Estimates, from a fitted model

Each compound, then its ML-estimated thermal conductivity κ [W/(m K)]
BiSe2: 1.05
Cs3CuF10Sb: 1.00
Cl2Cu2Sr: 2.05
cubic RbCl0.25Br0.75 (Fm-3m, No. 225): 2.07
InP2: 4.17
cubic Cd0.77Sr0.23Br2 (Fm-3m, No. 225): 0.56
AuS: 4.08
Zn0.94Ni0.06O: 16.1
TiSe3 (P21/m): 2.10
Sr2Ge(OH)8: 1.18
AlEu3Sb3: 1.23
Ag2GeS2: 0.463
CdF0.75Cl1.25: 1.86
In0.9Ga0.1N: 32.3
HoSbPt: 3.00
ClRe3S4: 2.32
Er2NdP2: 13.9
Zr0.82Y0.18O1.926: 2.06
Er2Zr2O7: 1.89
tetragonal CdKSb (P4/nmm, No. 129): 1.57
Gd1.96Ni0.04O3: 4.17
tetragonal La0.1176Y0.2744Lu0.588Bi0.02VO4 (I4_1/amd, No. 141): 6.1
Cs2KGa0.08Fe2.92F12: 1.72
HgK2Se2: 0.87